Estimated by a model fitted to DFT

Crystal	Method	Remark	Result
tetragonal MoO2(100)/KO(111)	ML-predicted r2SCAN+rVV10	this method failed a lab check: work of separation	work of interfacial separation 0.7 J m⁻²
TlInS2(0001)/CaHBr(001)	ML-predicted r2SCAN+rVV10	-	work of interfacial separation 0.16 J m⁻²
MoSi2(001)/Y6WO12(11-20)	ML-predicted r2SCAN+rVV10	this method failed a lab check: work of separation	work of interfacial separation 1.16 J m⁻²
Te(10-10)/ZnTe(100)	ML-predicted r2SCAN+rVV10	-	work of interfacial separation 0.35 J m⁻²
Ag(001) on Ta2C(0001)	ML-predicted r2SCAN+rVV10	this method has passed no lab check, and failed one on pairs that react	work of separation (WoS) 3.27 J m⁻²
MoSe2(0001)/BeTe(100)	ML-predicted r2SCAN+rVV10	-	work of interfacial separation 0.31 J m⁻²
Cu6Sn5(001)/Pd4Se(110)	ML-predicted r2SCAN+rVV10	-	work of interfacial separation 3.2 J m⁻²
SrTl(111)/Ba3V2O8(0001)	ML-predicted r2SCAN+rVV10	this method failed a lab check: work of separation	work of interfacial separation 1.18 J m⁻²
K(100)/SrCuAs(10-10)	ML-predicted r2SCAN+rVV10	this method failed a lab check: work of separation	work of interfacial separation 0.52 J m⁻²
Fm-3m NbC(100) on R-3 BaSnF6(01-12)	ML-predicted r2SCAN+rVV10	this method failed a lab check: work of separation	work of interfacial separation 0.74 J m⁻²
Pm-3m ScPt(110) on Pm-3m HfRu(110)	ML-predicted r2SCAN+rVV10	-	work of interfacial separation 4.08 J m⁻²
V3Ge(110)/tetragonal BaTiO3(110)	ML-predicted r2SCAN+rVV10	this method failed a lab check: work of separation	work of interfacial separation 2.57 J m⁻²
R-3m CdCl2(0001) on I4/m Ga2Te5(100)	ML-predicted r2SCAN+rVV10	-	work of interfacial separation 0.15 J m⁻²
Ca(001) on NaTaO3(001)	ML-predicted r2SCAN+rVV10	this method failed a lab check: a work of adhesion's change between two substrates	work of separation (WoS) 1.43 J m⁻²
YCuS2(100)/RbAu(100)	ML-predicted r2SCAN+rVV10	-	work of interfacial separation 0.95 J m⁻²
Fd-3m YPt2(111) on F-43m CdTe(111)B	ML-predicted r2SCAN+rVV10	this method failed a lab check: work of separation	work of interfacial separation 1.91 J m⁻²